Estimated by a model fitted to DFT

## Nb(110) on Al-ended Ti2AlN(0001) (211 MAX structure)
ML-estimated r2SCAN+rVV10 results
remark: this method has passed no lab check, and failed one on pairs that react
work of separation: 3.74 J/m²

## NbRuSb(100) on potassium fluoride (100)
ML-estimated r2SCAN+rVV10 results
work of separation: 0.49 J/m²

## Fd-3m LaRu2(111) on Pnma Pt2Ge3(100)
ML-estimated r2SCAN+rVV10 results
work of separation: 2.98 J/m²

## thulium oxysulfide (0001) on silver iodide (110)
ML-estimated r2SCAN+rVV10 results
work of separation: 0.33 J/m²

## V3B2(100) on barium magnesium niobate (01-11)
ML-estimated r2SCAN+rVV10 results
remark: this method failed a lab check: work of separation
work of separation: 2.75 J/m²

## iron(110) on top of titanium monoboride (210) (FeB type)
ML-estimated r2SCAN+rVV10 results
remark: this method has passed no lab check, and failed one on pairs that react
work of separation: 4.46 J/m²

## P21/c Ca3WO6(10-1) on R-3m NaHF2(01-12)
ML-estimated r2SCAN+rVV10 results
work of separation: 0.95 J/m²

## zirconium nitride (100) on radium(100)
ML-estimated r2SCAN+rVV10 results
work of separation: 0.61 J/m²

## Pbca PdS2(001) on P21/m ZrSe3(001)
ML-estimated r2SCAN+rVV10 results
work of separation: 0.31 J/m²

## Pmn21 WTe2(001) on I41/a SrWO4(101)
ML-estimated r2SCAN+rVV10 results
remark: this method failed a lab check: work of separation
work of separation: 0.3 J/m²

## P4/mmm MnIr(110) on Fm-3m Li2S(111)
ML-estimated r2SCAN+rVV10 results
remark: this method failed a lab check: work of separation
work of separation: 1.18 J/m²

## AgMg(110) on top of TaN-terminated tantalum nitride (0001) (ε-TaN structure)
ML-estimated r2SCAN+rVV10 results
remark: this method has passed no lab check, and failed one on pairs that react
work of separation: 2.32 J/m²

## diiron boride (211) on dicobalt boride (101)
ML-estimated r2SCAN+rVV10 results
work of separation: 4.27 J/m²

## P63/mmc Ta3AlC2(0001) on F-43m CdS(111)A
ML-estimated r2SCAN+rVV10 results
remark: this method failed a lab check: work of separation
work of separation: 2.51 J/m²

## I4/mmm Mn2Au(001) on Fm-3m CaF2(111)
ML-estimated r2SCAN+rVV10 results
remark: this method failed a lab check: work of separation
work of separation: 0.71 J/m²

## P42/mnm V8N(100) on Fm-3m La(110)
ML-estimated r2SCAN+rVV10 results
work of separation: 2.91 J/m²